Surrogate-model predictions for known or invented materials (not calculations)

ML-r2SCAN run on Si(110)/YH2 interface, with N segregation finished: interface energy = -0.20 J/m²
ML-r2SCAN run on Re2P on GaSb(001) finished: interface energy = 1.40 J/m²
ML-r2SCAN run on GaN(000-1)/ScIr2 interface finished: interface energy = 0.88 J/m²
ML-r2SCAN run on Pd on GaN(0001) finished: interface energy = 0.17 J/m²
ML-r2SCAN run on InGaP2(110)/LaZn interface finished: interface energy = -1.86 J/m²
ML-r2SCAN run on BP(110)/CoSi interface finished: interface energy = 2.30 J/m²
ML-r2SCAN run on O-terminated diamond(111)/FeGe interface finished: interface energy = -2.66 J/m²
ML-r2SCAN run on ScAs on BP(001) finished: interface energy = 1.36 J/m²